Estimated by a model fitted to DFT

According to ML-estimated r2SCAN+rVV10, P-6m2 NbN(10-10) on I4/mmm PbF4(001) (remark: this method failed a lab check: work of separation) has a work per unit area to separate the interface into two free surfaces of 2.27 J m-2.
According to ML-estimated r2SCAN+rVV10, P4/mmm TiAl(101) on Pm-3m LaB6(111) has a work per unit area to separate the interface into two free surfaces of 3.42 J m-2.
At the ML-estimated r2SCAN+rVV10 level, TiSi(110) (Pnma)/SrTl(100) (Pm3̄m) shows a work per unit area to separate the interface into two free surfaces of 1.63 J m-2.
According to ML-estimated r2SCAN+rVV10, RbDyO₂(101̄1) (R3̄m)/YOF(0001) (R3̄m) has a work per unit area to separate the interface into two free surfaces of 0.28 J m-2.
According to ML-estimated r2SCAN+rVV10, LaNi₂(100) (Fd3̄m)/Sr₃SiO(010) (Pnma) (remark: this method failed a lab check: work of separation) has a work per unit area to separate the interface into two free surfaces of 1.82 J m-2.
At the ML-estimated r2SCAN+rVV10 level, FeCo(110) (Pm3̄m)/RbTmS₂(101̄4) (R3̄m) (remark: this method failed a lab check: work of separation) shows a work per unit area to separate the interface into two free surfaces of 1.66 J m-2.
At the ML-estimated r2SCAN+rVV10 level, NiSi(001) (Pnma)/SrMg(100) (Pm3̄m) shows a work per unit area to separate the interface into two free surfaces of 2.32 J m-2.
At the ML-estimated r2SCAN+rVV10 level, Pr(0001) (P6₃/mmc)/MnTe(101̄2) (P6₃/mmc) (remark: this method failed a lab check: work of separation) shows a work per unit area to separate the interface into two free surfaces of 1.51 J m-2.
According to ML-estimated r2SCAN+rVV10, Nb₃Al₂C(110) (P4₁32)/LaMg(110) (Pm3̄m) has a work per unit area to separate the interface into two free surfaces of 2.67 J m-2.
At the ML-estimated r2SCAN+rVV10 level, corundum-type Ga₂O₃(112̄0) with an Ag(111) overlayer (remark: this method failed a lab check: a work of adhesion's change between two substrates) shows a reversible work per unit area to separate the interface into two free surfaces of 0.86 J m-2.
At the ML-estimated r2SCAN+rVV10 level, P-6m2 ZrTe(10-10) on Pm-3m BaSnO3(100) (remark: this method failed a lab check: work of separation) shows a work per unit area to separate the interface into two free surfaces of 0.48 J m-2.
According to ML-estimated r2SCAN+rVV10, LaH₂(111) (Fm3̄m)/CuGaSe₂(101) (I4̄2d) (remark: this method failed a lab check: work of separation) has a work per unit area to separate the interface into two free surfaces of 1.67 J m-2.
According to ML-estimated r2SCAN+rVV10, Pnma Cr3C2(100) on Fm-3m Co2FeAl(110) has a work per unit area to separate the interface into two free surfaces of 4.44 J m-2.
According to ML-estimated r2SCAN+rVV10, MgPd(100) (Pm3̄m)/PrMg(100) (Pm3̄m) has a work per unit area to separate the interface into two free surfaces of 2.86 J m-2.
At the ML-estimated r2SCAN+rVV10 level, SrAg₅(101̄0) (P6/mmm)/ThN(100) (Fm3̄m) shows a work per unit area to separate the interface into two free surfaces of 1.87 J m-2.
According to ML-estimated r2SCAN+rVV10, LiC(011) (Immm)/PtS(101) (P4₂/mmc) has a work per unit area to separate the interface into two free surfaces of 1.46 J m-2.
According to ML-estimated r2SCAN+rVV10, Al(100) (Fm3̄m)/Nb₄AlC₃(0001) (P6₃/mmc) has a work per unit area to separate the interface into two free surfaces of 4.06 J m-2.
At the ML-estimated r2SCAN+rVV10 level, SnO(001) (P4/nmm)/Sm₂O₂S(011̄1) (P3̄m1) shows a work per unit area to separate the interface into two free surfaces of 0.37 J m-2.
At the ML-estimated r2SCAN+rVV10 level, P6222 NbGe2(10-10) on P63/mmc Ru(10-11) shows a work per unit area to separate the interface into two free surfaces of 4.45 J m-2.
At the ML-estimated r2SCAN+rVV10 level, Pbam Y4C5(010) on Fm-3m LaMg3(100) shows a work per unit area to separate the interface into two free surfaces of 2.04 J m-2.
At the ML-estimated r2SCAN+rVV10 level, P-6m2 TaN(11-20) on R-3m RbErO2(0001) (remark: this method failed a lab check: work of separation) shows a work per unit area to separate the interface into two free surfaces of 0.41 J m-2.
According to ML-estimated r2SCAN+rVV10, Pd₃S(110) (Cmcm)/HfRu(110) (Pm3̄m) has a work per unit area to separate the interface into two free surfaces of 3.73 J m-2.
According to ML-estimated r2SCAN+rVV10, SrMoO₄(001) with an Ir(001) overlayer (remark: this method failed a lab check: a work of adhesion's change between two substrates) has a reversible work per unit area to separate the interface into two free surfaces of 0.94 J m-2.
At the ML-estimated r2SCAN+rVV10 level, Fm-3m K2S(110) on Cmc21 Si2N2O(110) shows a work per unit area to separate the interface into two free surfaces of 1.51 J m-2.